Sr4La3GaO10 (Pna21) (at 300 K) was studied in ML-r2SCAN+rVV10, where its constant-volume volumetric heat capacity ρc_v equals 2.23 MJ/(m³ K). Within ML-r2SCAN with HSE06 band edges, the point defect Li_{Cd} in Ag₂CdGeSe₄ (#82) (in the growth limit that most favours this defect) (remark: further charges may be stable) is found to have a formation energy in the 0 charge state with the Fermi level at the valence band maximum of 0.73 eV. CaZnAsF (P4/nmm) (at 300 K) was studied in ML-DFT-r2SCAN, where its heat-capacity-weighted anharmonic phonon linewidth as a percentage of frequency equals 3.07. Within ML-DD-r2SCANH with spin-orbit coupling, Sr₂TiO₄ (distrontium titanate) (#148) is found to have an excess of the smallest direct bandgap over the fundamental bandgap at the DD-r2SCANH level of 0.027 eV.